Surrogate-model predictions

crystal  theory  remark  ideal work of separation [J/m^2]
Ag3AsS4(010)/LaNbO4(22-1) interface  ML-predicted r2SCAN+rVV10  -  0.74
Dy(10-10)/Gd2BiO2(001) interface  ML-predicted r2SCAN+rVV10  -  2.57
BaSnO3(110)/InS(100) interface  ML-predicted r2SCAN+rVV10  -  0.64
Zn(0001) bonded to VB(111)  ML-predicted r2SCAN+rVV10  this method has passed no lab check, and failed one on pairs that react  2.5
Fm-3m NiSi2(111) on Fm-3m Th(111)  ML-predicted r2SCAN+rVV10  -  3.03
TmMg(110)/trigonal SiO2(10-10) interface  ML-predicted r2SCAN+rVV10  this method failed a lab check: work of separation  3.52
bcc W(100)/PdSb2(100) interface  ML-predicted r2SCAN+rVV10  -  3.13
SrSn(001)/TeO2(101) interface  ML-predicted r2SCAN+rVV10  this method failed a lab check: work of separation  1.36
YCuO2(11-20)/MgPSe3(0001) interface  ML-predicted r2SCAN+rVV10  -  0.44
FeNi3(100)/TaB2(10-12) interface  ML-predicted r2SCAN+rVV10  -  4.11
Zn(0001)/NbIr(110) interface  ML-predicted r2SCAN+rVV10  -  3.28
GaAs(111)B/KTbS2(0001) interface  ML-predicted r2SCAN+rVV10  -  0.74